Estimates for ideal, clean interfaces

{"formula": "WC(10-10) [P-6m2] on a CaSnF6(11-20) [R-3] substrate", "xc": "ML-r²SCAN+rVV10", "remark": "this method failed a lab check: work of separation", "work of separation [J/m²]": 0.62}
{"formula": "Au(001) bonded to anti-rutile-structured Ti2N(110)", "xc": "ML-r²SCAN+rVV10", "remark": "this method has passed no lab check, and failed one on pairs that react", "work of separation [J/m²]": 3.56}
{"formula": "Cr3C2(101) [Pnma] on a KZnF3(110) [Pm-3m] substrate", "xc": "ML-r²SCAN+rVV10", "remark": "this method failed a lab check: work of separation", "work of separation [J/m²]": 0.9}
{"formula": "I-42m Cu2CdSiTe4(103) on Pn-3m Cu2O(110)", "xc": "ML-r²SCAN+rVV10", "work of separation [J/m²]": 1.03}
{"formula": "CaWO4(101) [I4_1/a] on a BAs(110) [F-43m] substrate", "xc": "ML-r²SCAN+rVV10", "work of separation [J/m²]": 0.4}
{"formula": "V3Sn(100) [Pm-3n] on a TmMg(110) [Pm-3m] substrate", "xc": "ML-r²SCAN+rVV10", "work of separation [J/m²]": 2.76}
{"formula": "TaSb2(001) [C2/m] on a Nb3Al2C(110) [P4_132] substrate", "xc": "ML-r²SCAN+rVV10", "work of separation [J/m²]": 3.7}
{"formula": "Ni3Ge(110) [Pm-3m] on a ScAl3(110) [Pm-3m] substrate", "xc": "ML-r²SCAN+rVV10", "work of separation [J/m²]": 4.33}
{"formula": "InBi(001) [P4/nmm] on a TmOI(001) [P4/nmm] substrate", "xc": "ML-r²SCAN+rVV10", "remark": "this method failed a lab check: work of separation", "work of separation [J/m²]": 0.21}
{"formula": "LaPd3(110) [Pm-3m] on a Fe(100) [Im-3m] substrate", "xc": "ML-r²SCAN+rVV10", "work of separation [J/m²]": 2.92}
{"formula": "Pd7Se2(001) [P2_1/c] on an Ir(100) [Fm-3m] substrate", "xc": "ML-r²SCAN+rVV10", "work of separation [J/m²]": 3.59}
{"formula": "CuAu3(110) [Pm-3m] on a GdScO3(100) [Pnma] substrate", "xc": "ML-r²SCAN+rVV10", "remark": "this method failed a lab check: work of separation", "work of separation [J/m²]": 1.61}
{"formula": "V(100) [Im-3m] on a LuRh2(111) [Fd-3m] substrate", "xc": "ML-r²SCAN+rVV10", "work of separation [J/m²]": 5.12}
{"formula": "P63/mmc Pr(0001) on P63/mmc Ti(0001)", "xc": "ML-r²SCAN+rVV10", "work of separation [J/m²]": 2.74}
{"formula": "TaB2(0001) [P6/mmm] on a SnS(100) [Pnma] substrate", "xc": "ML-r²SCAN+rVV10", "remark": "this method failed a lab check: work of separation", "work of separation [J/m²]": 2.19}
{"formula": "TaP(103) [I4_1md] on a Nb5B6(010) [Cmmm] substrate", "xc": "ML-r²SCAN+rVV10", "work of separation [J/m²]": 4.54}
{"formula": "Co(10-10) [P6_3/mmc] on a LaCu2(10-11) [P6/mmm] substrate", "xc": "ML-r²SCAN+rVV10", "work of separation [J/m²]": 3.32}
{"formula": "RbO(001) [Immm] on a K2PtCl4(201) [P4/mmm] substrate", "xc": "ML-r²SCAN+rVV10", "work of separation [J/m²]": 0.3}
{"formula": "TiSi(210) [Pnma] on a GdSb(100) [Fm-3m] substrate", "xc": "ML-r²SCAN+rVV10", "work of separation [J/m²]": 1.63}
{"formula": "C2/m NbAs2(001) on I41/amd MoB(001)", "xc": "ML-r²SCAN+rVV10", "work of separation [J/m²]": 3.4}
{"formula": "Pd(111) on TaSi2(10−11) (C40 structure)", "xc": "ML-r²SCAN+rVV10", "remark": "this method has passed no lab check, and failed one on pairs that react", "work of separation [J/m²]": 4.27}
{"formula": "TaS2(0001) [P6_3/mmc] on a Cu(100) [Fm-3m] substrate", "xc": "ML-r²SCAN+rVV10", "work of separation [J/m²]": 1.77}
{"formula": "TiAl(101) [P4/mmm] on an AlGaAs2(112) [P-4m2] [zincblende (110)] substrate", "xc": "ML-r²SCAN+rVV10", "remark": "this method failed a lab check: work of separation", "work of separation [J/m²]": 1.79}
{"formula": "Pm-3m Sc3InN(110) on P6/mmm LaCu2(10-10)", "xc": "ML-r²SCAN+rVV10", "work of separation [J/m²]": 2.47}